Surrogate-model predictions for real and hypothetical materials:

Q: What does ML-hybrid DFT (HSE06) give for V on Co's site in Co2O3 [Pna21] (remark: further charges may be stable)?
A: The E(+/0) - E$_{VBM}$ is 1.89 eV.

Q: What does ML-DFT (r2SCAN) give for Sc$_4$Zn$_3$Ga [P4/mmm]?
A: The estimated band gap E$_g$ is 0.00 eV.

Q: What does ML-HSE06 with spin–orbit coupling give for the ZnO/InAlN (In fraction 0.25) heterojunction, strained to ZnO (0001) (remark: this method failed a lab check)?
A: The barrier height for holes going from ZnO to In$_{0.25}$Al$_{0.75}$N is 0.25 eV.

Task: estimate the ML-DFT (r2SCAN) result for Hf2GaAgPdPt [P4/nmm].
Answer: estimated band gap E$_g$ 0.00 eV

Q: What does ML-DFT (r2SCAN) give for ZrIr$_3$Al$_2$ [P2$_1$/m]?
A: The estimated band gap E$_g$ is 0.00 eV.

Q: What does ML-DFT (r2SCAN) give for non-crystalline Zr$_{0.65}$Si$_{0.18}$Al$_{0.13}$Te$_{0.04}$ (remark: a learned potential made the glass)?
A: The gravimetric density is 5.78 g/cc.

Task: estimate the ML-DFT (r2SCAN) result for the (22-3) surface of GaCrMo2O8 [Cm].
Answer: ionization energy 5.67 eV

Task: estimate the ML-r²SCAN+rVV10 result for IrTe$_2$/1L ZrNCl.
Answer: unrelaxed separation energy per unit area 0.22 J/m2

Task: estimate the ML model of the study of adsorption in HSE06 (starting from r²SCAN+rVV10's structures) result for ZrNb$_2$Si(150) surface [Cmcm].
Answer: HSE06 adsorption energy of S -3.67 eV

Q: What does ML-DFT-PBEsol give for the (110) surface of Li4PdH5 [I4/m]?
A: The surface energy is 0.55 J/m2.

Task: estimate the ML model of the study of a defect (r²SCAN, against HSE06's band edges, with one trapped carrier's self-interaction removed) result for K replacing Sr in ordered Ba$_{0.25}$Sr$_{0.75}$O [Pm-3m] (remark: further charges may be stable).
Answer: defect formation energy at mid-gap under the most favorable growth conditions -0.88 eV

Task: estimate the ML-DFT (r2SCAN) result for ZnBe$_3$Te$_4$(102) surface [I-42m] (from the bulk band edges).
Answer: ionization energy 5.40 eV

Task: estimate the ML-r²SCAN+U result for TlCr$_2$CoWF$_{12}$ [P1].
Answer: bulk modulus B$_0$ 35.3 GPa

Task: estimate the ML model of the study of adsorption in HSE06+D4 (starting from r²SCAN's structures) result for the (100) surface of MgRh6Ir [Fm-3m].
Answer: HSE06-D4 E$_{ad}$ of S -2.88 eV

Task: estimate the ML-r²SCAN+rVV10 result for Sb(0001) on ZnAl2O4(001) (spinel structure) (remark: this method failed a lab check).
Answer: ideal work of separation 0.36 J/m2

Task: estimate the ML-r²SCAN+rVV10 result for BaCdSiTe$_4$ [P4/nbm].
Answer: bulk modulus B$_0$ 25.2 GPa